Estimates only: a machine-learned model predicted what each named method would give, and no value below is a calculation or measurement. Some random noise has been added.

As for a single W interstitial with a single Cu interstitial as its nearest neighbour in SiGe, ordered as zinc blende (the real alloy is random), the binding energy (separated minus paired, all defects neutral) with ML-estimated HSE06 comes out at 0.81 eV.
The vacancy-dopant cluster binding energy (amount by which the neutral cluster lies below all its isolated neutral parts) obtained with ML-estimated HSE06 for a vacant site bordered by four Be in substitutional positions in germanium is 2.4 eV.
[ML-estimated HSE06] The complex binding energy (sum of the two neutral formation energies minus that of the neutral pair) for interstitial Ni and the Ag interstitial on neighbouring sites in 3C-SiC is 1.6 eV.
Within the ML-estimated r2SCAN approximation, the interface segregation energy (referenced to the dopant inside the semiconductor, negative if the best interface site attracts it) for the Re/Si(111) heterointerface hosting a substitutional Sb atom (remark: an idealized interface) takes the value -0.2 eV.
The predicted interfacial dopant segregation energy for Te on a host lattice site at the buried interface of Na-covered Si(001) (remark: an idealized interface), using ML-estimated r2SCAN, is -3.4 eV.
The ML-estimated HSE06 result for the total binding energy (fully separated minus clustered, neutral charge states throughout) of the vacancy-centred Bi2GeV cluster in silicon is 4.2 eV.
The ML-estimated r2SCAN number for the relaxed separation energy per unit area of an interface holding a sheet density of 1.5e15 C atoms per cm² between Ni(001) and TaN(001) (rock salt structure) (remark: not checked against measurements) is 2.10 J/m2.
Modelling the B_Si substitutional defect at the junction of Tm and SiGe(110) (remark: an idealized interface) with ML-estimated r2SCAN, one finds that the segregation energy (best interface site versus semiconductor bulk, negative values favour pile-up) is -0.7 eV.
ML-estimated HSE06 interstitial-to-cluster binding energy for an extra Mn atom between lattice sites trapped by the vacancy-dopant cluster Si3V in germanium (remark: all defects neutral): 3.9 eV.
[ML-estimated r2SCAN] The segregation energy (final minus initial energy as the dopant leaves the semiconductor interior for the best interface site) for interstitial vanadium at the interface of Si(110) with an overlayer of NiGe (remark: an idealized interface) is about -2.15 eV.
When a pair of adjacent defects in germanium comprising substitutional Li on the Ge site and Ta on a host lattice site is treated with ML-estimated HSE06, the pairing energy (isolated neutral defects minus neutral pair, positive if bound) is 2.6 eV.
For Ag(111) bonded to molybdenum disilicide-type MoSi2(001) with S at 0.92 monolayer coverage in between (remark: not checked against measurements), the relaxed separation energy per unit area at the ML-estimated r2SCAN level of theory is about 0.4 J/m².
In this work, the neutral complex binding energy for substitutional Cd on the Si site immediately neighbouring Al substituting for Ge in SiGe, ordered as zinc blende (the real alloy is random) at the ML-estimated HSE06 level is 0.5 eV.
In the case of the As-on-Si substitution at the buried interface of Pt2Si-covered Si(110) (remark: an idealized interface), the segregation energy (final minus initial energy as the dopant leaves the semiconductor interior for the best interface site) from ML-estimated r2SCAN is -1.07 eV.
In this work, the pairwise binding energy for C at a site normally held by Si as a nearest neighbour of Nb on the Si sublattice in silicon (remark: all defects neutral) at the ML-estimated HSE06 level is 1.6 eV.
